Task: estimate the ML-HSE06+D3 result for PuBr$_{2}$Cl$_{2}$ in P2/m.
Answer: net magnetization 0.54 Bohr magnetons per atom